| Formula | Symmetry | Case | Method | Remark | Result |
|---|---|---|---|---|---|
| amorphous Si50Y36Al14 oxynitride with 17% N | - | - | ML-r²SCAN | a learned potential made the glass | static k value 11 |
| TiS2–MoSSe monolayer (S side down) interface | - | - | ML-r2SCAN+rVV10 with HSE06 band edges | this method failed a lab check | barrier height ΦBn 1.4 eV |
| monoclinic AsKPb | No. 14 | for T = 300 K | ML-r²SCAN | - | phonon thermal conductivity of the isotopically pure crystal 0.9 W/(m·K) |
| tetragonal Cu2O4Zn | No. 88 | - | ML-PBEsol+U | - | total (electronic + ionic) dielectric constant 16 |
| K dissolved in Ni at 600 K | - | - | ML-r²SCAN | - | Gibbs free energy of grain boundary segregation -2.0 eV |
| hexagonal In2Si | No. 189 | - | ML-HSE06 | - | predicted energy band gap 0.0 eV |
| Ag0.5K0.5TaO3–SrZrO3 heterointerface grown on KTaO3(001) | - | - | an ML model of a dielectric-dependent hybrid with spin–orbit coupling | this method failed a lab check | conduction band discontinuity ΔEc (positive if higher in SrZrO3) 1.8 eV |
| SrHfO3–AgNbO3 heterointerface grown on CaTiO3(001) | - | - | an ML model of a dielectric-dependent hybrid with spin–orbit coupling | this method failed a lab check | conduction band discontinuity ΔEc (positive if higher in AgNbO3) -2.9 eV |
| rhombohedral Ca6Cu6HgO14Sn(12-32) surface | No. 148 | - | ML-r²SCAN | - | specific surface energy 1.0 J/m^2 |
| Ca66Co6Si28 glass (at.%) | - | - | ML-r²SCAN | a learned potential made the glass; the modulus is about 15% above a fully relaxed glass's | Young's modulus (Y) 32 GPa |
| hexagonal Pd6Pt2TmV3 | No. 193 | - | ML-r²SCAN | - | E_f -0.5 eV/atom |
| orthorhombic Bi2O5W | No. 39 | - | ML-PBE0 | - | predicted energy band gap 1.1 eV |